Predictions of a model fitted to DFT (not calculations)

We ran ML-r2SCAN with HSE06 band edges on a F substitutional on S in Ca6SeS5 (space group #12) (in the growth limit that most favours this defect) (remark: further charges may be stable) and found that its E_f(q = +1, EF = E_VBM) is -2.01 eV.
When a neutral Te vacancy in SrGeTe2 (space group #166) is calculated with ML-r2SCAN+rVV10, the net moment change per monovacancy (ΔM_vac) is 0.000 Bohr magnetons.
When ScGe/Si (100), with interfacial P is calculated with ML-r2SCAN with HSE06 band edges (remark: this method failed a lab check), the Schottky barrier to the valence band is 0.92 eV.
We ran ML-r2SCAN on BaLaTaO5 (space group P21/c) and found that its phonon contribution to the static permittivity is 27.1.
We ran ML-HSE06, of the electrons alone, at long wavelengths on Lu2MgIrO6 (lutetium magnesium iridium oxide) (space group #14) and found that its RI is 2.21.
We ran ML-r2SCAN on BiCa7Ge2N2 (space group #65) and found that its interband contribution to ε2 at 2 eV is 6.03.
We ran ML-r2SCAN+U on Ti8BrN7O2 (space group #6) and found that its crystal density is 4.82 g/cm3.
When AuBaAs (gold barium arsenide) (space group #5) is calculated with ML-r2SCAN, the T_Debye is 194 K.
When the Sc-Pd-Bi compound Sc4Pd15Bi (space group #123) is calculated with ML-r2SCAN, the absorption cross section per particle volume (C_abs/V) for a small sphere immersed in water, 700 to 1350 nm is 4.88 μm²/μm³.
When NaFeTeS (space group I212121) is calculated with ML-r2SCAN+rVV10, the first-order pressure coefficient of the electronic gap is -50 meV/GPa.
We ran ML-r2SCAN on MgCu8Sn3 (space group P3m1) and found that its real part of the relative permittivity at 633 nm is -23.6.
When the Sr-Mg-Ag-Zn compound SrMg4AgZn2 (space group #166) is calculated with ML-r2SCAN, the maximum plasma frequency is 5.86 eV.